Rough figures, taken from calculations and perturbed at random

When C(O)-N(O) in bixbyite In2O3 is calculated with approximate HSE06 (remark: C_O–N_O(+5) may not be converged; the host may rearrange around C_O(+4)), the binding energy (positive if they attract) (C_O(+4) + N_O(+1) → C_O–N_O(+5)) is 3.15 eV. When Vac(Sr)-H(i) in antiferrodistortive SrTiO3 is calculated with approximate HSE06 (remark: sensitive to the host's soft mode; the perfect host can distort, which the reference lacks; the host may rearrange around v_Sr–H_i(+1)), the transition level above valence band (+1/-1) is 0.22 eV. When Mg(Sc)-Vac(Sc) in cubic Sc2O3 is calculated with approximate HSE06, the binding energy (positive if they attract) (between neutral defects) is 0.74 eV. We ran approximate HSE06 on In on Hf's site next to Ti on Hf's site in monoclinic HfO2 (P21/c) and found that its binding energy (positive if they attract) (In_Hf(-1) + Ti_Hf(0) → In_Hf–Ti_Hf(-1)) is -0.12 eV. We ran approximate HSE06 on Al on La's site next to N on O's site in hexagonal La2O3 (P-3m1) and found that its binding energy (positive if they attract) (Fermi level at mid-gap) is 0.32 eV. We ran approximate HSE06 on C(Ga)-Ge(Ga) in wurtzite GaN (remark: at or just beyond a band edge in HSE06) and found that its transition level above valence band (+1/0) is 3.16 eV. When Ge(Al)-O(i) in alpha-Al2O3 is calculated with approximate HSE06, the transition level above valence band (+2/+1) is 1.07 eV. When C on Si's site next to interstitial H in 3C-SiC (F-43m) is calculated with approximate HSE06, the binding energy (positive if they attract) (C_Si(0) + H_i(+1) + e⁻ → C_Si–H_i(0)) is 2.28 eV. When P(Si)-Vac(Si) in diamond cubic Si (Fd-3m, #227) is calculated with approximate HSE06, the binding energy (positive if they attract) (between neutral defects) is 1.64 eV. When N on B's site next to a vacancy of B in h-BN (P63/mmc) is calculated with approximate HSE06 (remark: N_B–v_B(+3) can rearrange into a lower defect; a lower state of N_B–v_B(+3) may be missing; N_B–v_B(+3) may not be converged; N_B–v_B(+2) may not be converged), the transition level above valence band (+3/+2) is 0.24 eV. We ran approximate HSE06 on Y(Hf)-Vac(O) in hafnon (HfSiO4) and found that its binding energy (positive if they attract) (between neutral defects) is 3.36 eV. When Sr(Hf)-W(Hf) in HfZrO4 (Pc, #7) (ordered alloy) is calculated with approximate HSE06 (remark: some electrons of Sr_Hf–W_Hf(-6) may be the host's own; Sr_Hf–W_Hf(-6) may not be converged; some electrons of W_Hf(-6) may be the host's own; W_Hf(-6) may not be converged; the host may rearrange around W_Hf(-6)), the binding energy (positive if they attract) (Fermi level at the conduction band's bottom) is -0.41 eV.